AgMg3Co(PO4)3 [C2/c], (010) surface
functional: an ML model of the study of adsorption in HSE06+D4 (starting from r2SCAN's structures)
ΔE_H* (HSE06+D4): 0.31 eV

titanium molybdenum aluminum carbide (TiMo₂Al₂C₂) [P6̄2m, No. 189], (202̄1)-oriented surface
functional: an ML model of the study of adsorption in HSE06+D4 (starting from r2SCAN's structures)
E_ads of CO (HSE06+D4): -2.12 eV

Gd-Ag-In compound GdAg₂In [Fm3̄m, No. 225], (331)-oriented surface
functional: ML-r2SCAN meta-GGA
E_ad of F using r²SCAN: -2.47 eV

(0001)-oriented Mn₆Nb₄SiGe₅ surface [P3m1, No. 156]
functional: ML-r2SCAN meta-GGA
E_ads of OH (r2SCAN): -1.41 eV

calcium aluminum copper fluoride (CaAl₃Cu₉F₇) [Cm, No. 8], (110)-oriented surface
functional: an ML model of the study of adsorption in HSE06 (starting from r2SCAN+rVV10's structures)
HSE06 adsorption energy of H: -0.46 eV

thulium nickel sulfide (TmNiS₂) [Amm2, No. 38], (100)-oriented surface
functional: ML-RPBE
N adsorption energy (RPBE): 1.21 eV

GaIrRh10Se16 [Cmmm], (021) surface
functional: ML-RPBE
H adsorption energy (RPBE): -0.15 eV

La-Rh-In compound LaRhIn₃ [Pnma, No. 62], (121)-oriented surface
functional: an ML model of the study of adsorption in HSE06+D4 (starting from r2SCAN's structures)
ΔE_O* (HSE06+D4): -1.15 eV

Ti-W-Ru compound Ti₄WRu [Cmmm, No. 65], (010)-oriented surface
functional: ML-r2SCAN meta-GGA
E_ad of H using r²SCAN: -1.05 eV

zinc molybdenum phosphide (Zn₃Mo₆P₄) [P6̄m2, No. 187], (0001)-oriented surface
functional: an ML model of the study of adsorption in HSE06+D4 (starting from r2SCAN's structures)
E_ads of CO (HSE06+D4): -1.10 eV

erbium niobium chromium silicide (Er₅Nb₃Cr₂Si₅) [P1̄, No. 2], (21̄0)-oriented surface
functional: ML-RPBE
C adsorption energy (RPBE): 1.09 eV

(101̄2)-oriented Ti₅Si₃B surface [P6₃/mcm, No. 193]
functional: an ML model of the study of adsorption in HSE06+D4 (starting from r2SCAN's structures)
ΔE_N* (HSE06+D4): -2.55 eV

Nb2InC [Cmcm], (111) surface
functional: ML-r2SCAN meta-GGA
E_ad of H using r²SCAN: -0.89 eV

CrPt [Cm], (001) surface
functional: ML-BEEF-vdW, on RPBE's structures
O adsorption energy (BEEF-vdW): 0.01 eV

AgIn [Pm-3m], (110) surface
functional: ML-r2SCAN meta-GGA
E_ad of S using r²SCAN: -0.65 eV

La-Ir-Ga compound La₅IrGa₂ [Pbam, No. 55], (110)-oriented surface
functional: ML-RPBE
H adsorption energy (RPBE): -0.71 eV

bismuth yttrium oxide (Bi₃YO₆) [Cmc2₁, No. 36], (010)-oriented surface
functional: an ML model of the study of adsorption in HSE06 (starting from r2SCAN's structures)
HSE06 adsorption energy of OH: 1.54 eV

TaIrPtAu [I-4m2], (215) surface
functional: ML-RPBE
H adsorption energy (RPBE): -0.35 eV

(001)-oriented SiBAsO₆ surface [P2₁, No. 4]
functional: an ML model of the study of adsorption in HSE06+D4 (starting from r2SCAN+rVV10's structures)
ΔE_H* (HSE06+D4): -0.26 eV

La2Ni2In [Pbam], (110) surface
functional: an ML model of the study of adsorption in HSE06 (starting from r2SCAN's structures)
HSE06 adsorption energy of OH: -1.68 eV

CrZn4 [I4/m], (121) surface
functional: ML-RPBE
H adsorption energy (RPBE): 0.07 eV

sodium gallium zirconium oxide (NaGaZrO₄) [Pmc2₁, No. 26], (010)-oriented surface
functional: an ML model of the study of adsorption in HSE06 (starting from r2SCAN+rVV10's structures)
HSE06 adsorption energy of CO: -0.33 eV

Zr-Co-Al compound Zr₄Co₂Al₅ [P2/m, No. 10], (010)-oriented surface
functional: an ML model of the study of adsorption in HSE06+D4 (starting from r2SCAN's structures)
ΔE_O* (HSE06+D4): -2.62 eV

Sc8AsSe4S3 [R-3m], (0001) surface
functional: ML-r2SCAN meta-GGA
E_ad of S using r²SCAN: -2.80 eV